Machine-learning estimates, not calculations

We ran surrogate r2SCAN+rVV10 on Pm-3m ZrRh3(110) on P6/mmm ZrB2(10-11) and found that its work of separation per unit area is 4.4 J m⁻².
When Li2O(111) (Fm-3m) deposited on Na3As(0001) (P6_3/mmc) is calculated with surrogate r2SCAN+rVV10, the work of separation per unit area is 0.4 J m⁻².
When Hf3Si2(111) (P4/mbm) deposited on Ti2AlN(0001) (P6_3/mmc) is calculated with surrogate r2SCAN+rVV10, the work of separation per unit area is 4.3 J m⁻².
When CdSe(110) (F-43m) deposited on CaCl2(110) (Pnnm) is calculated with surrogate r2SCAN+rVV10, the work of separation per unit area is 0.3 J m⁻².
When Imm2 Cu2SnTe3(121) on R-3 CaPdF6(01-12) is calculated with surrogate r2SCAN+rVV10 (remark: this method failed a lab check: work of separation), the work of separation per unit area is 0.8 J m⁻².
When Ti2AlN(0001) (P6_3/mmc) deposited on Rh(100) (Fm-3m) is calculated with surrogate r2SCAN+rVV10, the work of separation per unit area is 6.5 J m⁻².
We ran surrogate r2SCAN+rVV10 on Pnma Nb2C(100) on Cmcm V2B3(010) and found that its work of separation per unit area is 4.8 J m⁻².
When PtCoO2(0001) (R-3m) deposited on Rh2O3(001) (Pbcn) is calculated with surrogate r2SCAN+rVV10 (remark: this method failed a lab check: work of separation), the work of separation per unit area is 4.1 J m⁻².
When GaS(0001) (P6_3/mmc) deposited on Rb2TeCl6(111) (Fm-3m) is calculated with surrogate r2SCAN+rVV10, the work of separation per unit area is 0.2 J m⁻².
When PtSn2(111) (Fm-3m) deposited on NaHoS2(0001) (R-3m) is calculated with surrogate r2SCAN+rVV10 (remark: this method failed a lab check: work of separation), the work of separation per unit area is 0.4 J m⁻².
When YB6(111) (Pm-3m) deposited on MgBr2(0001) (P-3m1) is calculated with surrogate r2SCAN+rVV10 (remark: this method failed a lab check: work of separation), the work of separation per unit area is 0.3 J m⁻².
We ran surrogate r2SCAN+rVV10 on Ba2ZnN2(101) (I4/mmm) deposited on NiF2(110) (P4_2/mnm) and found that its work of separation per unit area is 0.6 J m⁻².